| crystal | space group | functional | DOS effective mass m_d* of the conduction band [m0] |
|---|---|---|---|
| Al4O5 | C2/c | ML-r2SCAN meta-GGA | 1.3 |